Estimates from a network trained on simulations for real and hypothetical materials:

Calculations on Zn2La3Ge (P-3m1) with ML-r2SCAN yield an intensity reflection coefficient at 650 nm of 57.1 %.